Estimated by a model fitted to DFT

3C-SiC (F-43m), Cl on C's site next to Mg on Si's site by estimated HSE (remark: shallow levels aren't counted) => (1+/0) thermodynamic transition level above the valence band edge 1.99 eV
alpha-aluminum(III) oxide, nearest-neighbor Ca_Al–Mo_Al pair by surrogate HSE (remark: shallow levels aren't counted) => (1−/2−) thermodynamic transition level above the valence band edge 6.71 eV
hafnium(IV) oxide (Pca21, No. 29), nearest-neighbor B_Hf–In_Hf pair by ML-HSE => E_bind (Fermi level at the host's own trapped hole's level, isolated defects minus complex) 0.78 eV
gallium monophosphide, nearest-neighbor As_P–F_i pair by ML-predicted HSE => E_bind (neutral pair from neutral constituents, isolated defects minus complex) 0.1 eV
hexagonal La2O3 (P-3m1), Mn on La's site next to Zn on La's site by ML-HSE => E_bind (Mn_La²⁺ + Zn_La⁰ → (Mn_La–Zn_La)²⁺, isolated defects minus complex) 0.55 eV
zircon-type ZrSiO4, nearest-neighbor Fe_Si–Ti_Si pair by estimated HSE (remark: shallow levels aren't counted) => acceptor ionization energy (0/1−) 1.71 eV
wurtzite GaN (P63mc), K on Ga's site next to interstitial Co by surrogate HSE => E_bind (Fermi level at the conduction band minimum, isolated defects minus complex) 1.47 eV
diamond cubic Si (Fd-3m), H on Si's site next to interstitial N by estimated HSE => E_bind (H_Si¹⁻ + N_i¹⁺ → (H_Si–N_i)⁰, isolated defects minus complex) 2.1 eV
beta-gallium sesquioxide (C2/m, No. 12), nearest-neighbor Li_Ga–C_i pair by ML-predicted HSE => E_bind (Li_Ga⁰ + C_i²⁺ → (Li_Ga–C_i)²⁺, isolated defects minus complex) 2.5 eV
baddeleyite (zirconium(IV) oxide), complex of a nickel interstitial and a vanadium interstitial by estimated HSE (remark: shallow levels aren't counted) => acceptor ionization energy (0/1−) 4.65 eV
BeO (P63mc), vanadium migration by the interstitial mechanism, wurtzite, charge +3 by surrogate r²SCAN => migration barrier 1.87 eV
ordered Hf0.5Zr0.5O2 (Pc, No. 7), nearest-neighbor Re_Zr–C_i pair, atomically ordered alloy by estimated HSE (remark: shallow levels aren't counted) => (2−/3−) thermodynamic transition level above the valence band edge 4.71 eV
magnesium monoxide, nearest-neighbor Hf_Mg–Li_Mg pair by ML-HSE => E_bind (Hf_Mg¹⁺ + Li_Mg¹⁻ → (Hf_Mg–Li_Mg)⁰, isolated defects minus complex) 0.59 eV
anatase titanium(IV) oxide, nearest-neighbor C_O–Cr_i pair by ML-estimated HSE => E_bind (Fermi level at the host's own trapped hole's level, isolated defects minus complex) -4.74 eV
bixbyite diindium trioxide (Ia-3, No. 206), nearest-neighbor Cd_In–O_i pair by ML-predicted HSE (remark: shallow levels aren't counted) => acceptor ionization energy (0/1−) 1.72 eV
AlAs (F-43m), Ni migration by the interstitial mechanism, zinc-blende, charge +2 by ML-HSE => migration barrier 0.81 eV
alpha-quartz SiO2 (P3221), Lu on Si's site next to a vacancy of Si by surrogate HSE (remark: shallow levels aren't counted) => (2−/3−) thermodynamic transition level above the valence band edge 6.21 eV
argutite (germanium(IV) oxide), nearest-neighbor C_Ge–Li_Ge pair by estimated HSE => E_bind (Fermi level at the valence band maximum, isolated defects minus complex) 1.41 eV
CuAu-I ordered In0.5Ga0.5As (P-4m2, No. 115), nearest-neighbor W_In–V_Ga pair, atomically ordered alloy by estimated HSE => E_bind (W_In²⁺ + V_Ga¹⁻ → (W_In–V_Ga)¹⁺, isolated defects minus complex) 1.38 eV
Ge (Fd-3m), Co migration by the interstitial mechanism, diamond-cubic, charge 0 by estimated HSE => migration barrier 0.12 eV